# Properties predicted by machine learning

| Compound | Space group | Theory | Energy separation to the next conduction band of the same spin [eV] |
|---|---|---|---|
| Rb2CuCdCl6 | I4/m | ML-r2SCAN+rVV10 | 3.13 |
| Ag4EuHf2Se6 | C2 | ML-r2SCAN+rVV10 | 0.24 |
| Mg3NiSi2O8 | R-3m | ML-r2SCAN+U | 0.01 |
| ZnFeRa2O6 | C2/c | ML-r2SCAN+U | 0.08 |